Neural-network predictions for known or invented materials (not first-principles results).

ML-r2SCAN+rVV10 predicts that the (102) face of C₁₄H₁₇N₃S (P1̄, no. 2) has an ionization potential of 5.09 eV.
ML-r2SCAN+rVV10 with HSE06 band edges gives monolayer GeS on Co(10-10) (remark: this method failed a lab check) an n-type barrier height of 0.84 eV.